Machine-learning estimates, not calculations

compound  case  functional  result
w-AlN  complex of an As_N substitution and a Be_Al substitution  ML-predicted HSE06  equilibrium binding energy at mid-gap 0.61 eV
anatase (TiO2)  substitutional Ni on the Ti sublattice beside substitutional Ga on the Ti sublattice  surrogate HSE06  binding energy when E_F lies at the host's own trapped hole's level 0.59 eV
2H-WSe2  first-neighbour pair formed by a single Al atom replacing W and substitutional Br on the Se site  ML-estimated HSE06  stabilization energy of the pair in Al_W(-2) + Br_Se(+1) → Al_W–Br_Se(-1) 1.2 eV
monoclinic ZrO2  Ca on Zr's site next to Fe on Zr's site  estimated HSE06  binding energy at E_F = the conduction band's bottom -0.61 eV
zinc-blende InP  extra, interstitial O atom beside S in place of one P atom  ML-estimated HSE06  binding energy evaluated at the valence band's top 0.14 eV
wurtzite GaN  Cd atom occupying a Ga site paired with Zn replacing a Ga atom  ML-predicted HSE06  energy lowering upon pairing, Cd_Ga(0) + Zn_Ga(0) → Cd_Ga–Zn_Ga(0) 0.36 eV
cubic In2O3  Br on O's site next to La on In's site  surrogate HSE06  binding energy with pair and constituents neutral 0.03 eV
zinc-blende CdTe  nearest-neighbor pair of interstitial nitrogen and substitutional molybdenum on the cadmium sublattice  ML-HSE06  complex binding energy, Mo_Cd(0) + N_i(-1) → Mo_Cd–N_i(-1) 0.42 eV